NaUO$_2$(AsO$_4$) in P$\bar{1}$, No. 2 by ML-r2SCAN meta-GGA → Pugh's ductility index (B/G) 1.89
Li$_4$FeH$_4$ in I4/m, No. 87 by ML-r2SCAN meta-GGA → Pugh's ductility index (B/G) 1.35
Sc3Al5V2Ge5 in P3m1 by ML-r2SCAN meta-GGA → Pugh's ductility index (B/G) 1.38
Y$_3$Hf$_9$Zn$_8$Fe$_{34}$ in P2/m, No. 10 by ML-r2SCAN meta-GGA → Pugh's ductility index (B/G) 1.95
Ba3Pt4Bi2 in P321 by ML-r2SCAN+rVV10 → Pugh's ductility index (B/G) 3.17
Ba$_3$Sr$_3$Sb$_4$N$_2$ in P$\bar{6}$2m, No. 189 by ML-r2SCAN+rVV10 → Pugh's ductility index (B/G) 1.72
Dy$_3$Sc$_2$Te$_7$ in C2/m, No. 12 by ML-r2SCAN meta-GGA → Pugh's ductility index (B/G) 1.85
PbMn$_8$S$_{16}$ in P$\bar{3}$m1, No. 164 by ML-r2SCAN+rVV10 → Pugh's ductility index (B/G) 1.56
AsCr$_3$HfSe$_8$ in R3m, No. 160 by ML-r2SCAN meta-GGA → Pugh's ductility index (B/G) 1.95
Sr12CaCuSn18Pd3 in R-3 by ML-r2SCAN meta-GGA → Pugh's ductility index (B/G) 1.99
Y$_3$O$_3$Rh$_2$Ni in P$\bar{6}$2m, No. 189 by ML-r2SCAN meta-GGA → Pugh's ductility index (B/G) 2.58
Sc$_8$AlZnW$_2$ in R$\bar{3}$m, No. 166 by ML-r2SCAN meta-GGA → Pugh's ductility index (B/G) 2.13